Rough figures, taken from calculations and perturbed at random.

According to approximate r2SCAN, the ΔE (main interface site → interstitial site in Si interior) for H as an interstitial at the interface of Si0.5Ge0.5 on Si(001) (1.69×10¹⁴ per cm²) (remark: the alloy is an ordered stand-in) equals -0.04 eV.
Question: For Zr hopping between interstitial positions in rhombohedral LiTaO₃ (R3c, no. 161, rhombohedral, charge state +4) (remark: The r2SCAN search in the smaller supercell gave a path whose top lies 0.2 eV above this path's highest saddle in that same cell; In r2SCAN the search met a form with two or more host atoms on other elements' sites, 1.7 eV under the path's top), what is the ΔE_m for 3D migration in approximate HSE06? Answer: about 4.5 eV.
For reference, the approximate HSE06 barrier to migration in the [0 0 1] direction for Hf-vacancy-assisted migration of Hf-site Nb in orthorhombic HfO₂ (Pca2₁, no. 29, polar orthorhombic, charge state -3) (remark: The r2SCAN search in the smaller supercell gave a path whose top lies 0.3 eV above this path's highest saddle in that same cell) is 2.59 eV.
According to approximate PBE0, the (1+/0) donor level above the valence band for the Li-N pair (Liᵢ–N_O) in alpha-quartz SiO₂ equals about 2.60 eV.
For the S-Ge pair (S_Si–Ge_Si) in c-Si, the approximate r2SCAN lowest energy found at a separation of 3.85 Å relative to the nearest-neighbor pair (charge state +2) is 0.28 eV.
System: the Al₀.₈₁₂₅Ga₀.₁₈₇₅As₀.₉₃₇₅P₀.₀₆₂₅–Ga₀.₂₅In₀.₇₅As heterointerface on In₀.₃₁₂₅Al₀.₆₈₇₅As(110); functional: approximate HSE06+SOC; conduction band offset ΔE_c (positive if lower in Al₀.₈₁₂₅Ga₀.₁₈₇₅As₀.₉₃₇₅P₀.₀₆₂₅): -0.93 eV.
In this work, the hole barrier height for cubic HfO₂ (111) with an α-MoGe₂ (001) overlayer (remark: this method failed a lab check: a barrier's change between two metals on one substrate) at the approximate r2SCAN+rVV10 with HSE06 band edges level is about 3.4 eV.
If approximate PBE0 is used for the Mg-F pair (Mg_Si–F_O) in α-quartz SiO₂ (P3₂21, no. 154), the resulting binding energy (F_O[1+] + Mg_Si[1-] -> (F_O-Mg_Si)[0], isolated defects minus complex) is 3.15 eV.
Entry for crystalline Pt3Al on amorphous HfO2 with 2 O/nm² between them (remark: a learned potential made the glass): approximate r2SCAN work of separation W_sep without relaxation = about 2.5 J/m2.
Turning to the S-As pair (S_C–As_C) in cubic diamond (C) (remark: As_C–S_C(+3) may not be converged), the approximate r2SCAN lowest energy found at a separation of 2.95 Å relative to the nearest-neighbor pair (charge state +3) amounts to -1.58 eV.
Note that the approximate r2SCAN+rVV10 ideal work of separation (unrelaxed) for single-layer WSe₂ on an Ag (111) electrode is about 0.97 J/m2.
We report the approximate r2SCAN+rVV10 work of separation for Fd-3m MgAl2O4(110) on P31c Si3N4(10-10) as about 3.37 J/m2.
The approximate r2SCAN prediction for the binding energy (N_O[1-] + W_Hf[4-] -> (N_O-W_Hf)[5-], isolated defects minus complex) of the W-N pair (W_Hf–N_O) in monoclinic ordered Hf₀.₅Zr₀.₅O₂ (Pc, no. 7, an ordered alloy) (remark: some electrons of N_O–W_Hf(-5) may be the host's own; N_O–W_Hf(-5) may not be converged; some electrons of W_Hf(-4) may be the host's own; a level of N_O–W_Hf may be missing) is about -0.25 eV.
The approximate r2SCAN functional places the ΔE_m for 3D migration for Br hopping between interstitial positions in hexagonal BeO (P6₃mc, no. 186, wurtzite, charge state -1) at about 3.16 eV.
Note that the approximate HSE06 metastable (2+/1+) double donor level below the conduction band for the Ti-C pair (Ti_Hf–C_O) in polar orthorhombic HfO₂ (Pca2₁, no. 29) is about 2.82 eV.
